# Predictions of a model fitted to DFT for known or invented materials (not first-principles results)

Hf₄SnZn [F4̄3m] by ML-r2SCAN => bulk modulus 112 GPa
CrTiV₂ [Fm3̄m] by ML-r2SCAN => predicted band gap 0.00 eV
CaGa2S4 [Fddd], Sb on Ga's site, in the growth that favours it most by ML-r2SCAN with HSE06 band edges (remark: further charges may be stable) => formation energy with Fermi level in mid gap 1.31 eV
ZnCoP2S6 [P21] by ML-HSE06 => predicted band gap 2.85 eV